{"compound": "Al2WN4", "space_group": "Pc, no. 7", "method": "ML-DFT-r2SCAN", "mh* along c [m0]": 1.71}
{"compound": "Ge2SnO6", "space_group": "Ibam", "method": "ML-DFT-r2SCAN", "mh* along c [m0]": 3.0}
{"compound": "Na2MnSiSe4", "space_group": "I-42m, no. 121", "method": "ML-r²SCAN+rVV10", "mh* along c [m0]": 3.0}
{"compound": "Li6Ge5SeS11", "space_group": "Cmc21, no. 36", "method": "ML-DFT-r2SCAN", "mh* along c [m0]": 2.47}
{"compound": "Cs2MgS2", "space_group": "Ibam", "method": "ML-r²SCAN+rVV10", "mh* along c [m0]": 0.97}
{"compound": "Tl2Pt3USe6", "space_group": "Fmmm, no. 69", "method": "ML-r²SCAN+rVV10", "mh* along c [m0]": 2.22}
{"compound": "Sr2NbSbO6", "space_group": "Pmmn, no. 59", "method": "ML-DFT-r2SCAN", "mh* along c [m0]": 1.30}
{"compound": "Mn2Co4Te3Se12O6", "space_group": "Immm, no. 71", "method": "ML-DFT-r2SCAN", "mh* along c [m0]": 4.0}
{"compound": "Na2CaZnP2", "space_group": "Ibam, no. 72", "method": "ML-r²SCAN+rVV10", "mh* along c [m0]": 0.72}
{"compound": "KClF6", "space_group": "R-3, no. 148", "method": "ML-DFT-r2SCAN", "mh* along c [m0]": 8.0}
{"compound": "LiNa2TaO4", "space_group": "I-42m, no. 121", "method": "ML-DFT-r2SCAN", "mh* along c [m0]": 5.5}
{"compound": "AcCdGdO6", "space_group": "P312, no. 149", "method": "ML-DFT-r2SCAN", "mh* along c [m0]": 2.34}
{"compound": "Sr2GaAlS5", "space_group": "Cmc21, no. 36", "method": "ML-DFT-r2SCAN", "mh* along c [m0]": 2.38}
{"compound": "Gd7LaO12", "space_group": "I41", "method": "ML-DFT-r2SCAN", "mh* along c [m0]": 5.7}
{"compound": "C5H4BrN3O2", "space_group": "Pnma, no. 62", "method": "ML-r²SCAN+rVV10", "mh* along c [m0]": 4.2}
{"compound": "Ba3GaAs3", "space_group": "Cmce", "method": "ML-r²SCAN+rVV10", "mh* along c [m0]": 0.78}
{"compound": "Ag2In2O2SeS", "space_group": "P4mm, no. 99", "method": "ML-DFT-r2SCAN", "mh* along c [m0]": 3.3}
{"compound": "Ba4Sn3Cl6OF6", "space_group": "P-1", "method": "ML-DFT-r2SCAN", "mh* along c [m0]": 4.1}
{"compound": "Ag2HgSnSe2S2", "space_group": "Fmm2, no. 42", "method": "ML-DFT-r2SCAN", "mh* along c [m0]": 0.96}
{"compound": "SrMn3O7", "space_group": "R-3, no. 148", "method": "ML-r²SCAN+U", "mh* along c [m0]": 9.6}
{"compound": "MnFAsO", "space_group": "P-1", "method": "ML-DFT-r2SCAN", "mh* along c [m0]": 2.32}
{"compound": "AgBiOS", "space_group": "P2, no. 3", "method": "ML-DFT-r2SCAN", "mh* along c [m0]": 1.12}
{"compound": "Ac2Mg4Bi2H8Os", "space_group": "P-1, no. 2", "method": "ML-DFT-r2SCAN", "mh* along c [m0]": 1.00}
{"compound": "KNaTeO4", "space_group": "P3m1, no. 156", "method": "ML-DFT-r2SCAN", "mh* along c [m0]": 8.5}
{"compound": "Rb2PtBr5", "space_group": "Pmmm", "method": "ML-r²SCAN+U+rVV10", "mh* along c [m0]": 1.18}
{"compound": "Cd3Te2Cl2", "space_group": "P42/nmc, no. 137", "method": "ML-r²SCAN+rVV10", "mh* along c [m0]": 3.8}
{"compound": "Pb2Lu2Bi4O11", "space_group": "Cm", "method": "ML-r²SCAN+U", "mh* along c [m0]": 2.07}
{"compound": "H2Se4O9", "space_group": "P1, no. 1", "method": "ML-r²SCAN+rVV10", "mh* along c [m0]": 3.4}
{"compound": "AcMnAsO6", "space_group": "P312, no. 149", "method": "ML-r²SCAN+U", "mh* along c [m0]": 5.9}
{"compound": "MgMnV4Cr2O15", "space_group": "C2/c, no. 15", "method": "ML-r²SCAN+U", "mh* along c [m0]": 7.5}
{"compound": "KNaZn2O3", "space_group": "P42/mnm", "method": "ML-DFT-r2SCAN", "mh* along c [m0]": 3.6}
{"compound": "ZrMn8AlGa14Ni7O47", "space_group": "P-1, no. 2", "method": "ML-r²SCAN+U", "mh* along c [m0]": 4.2}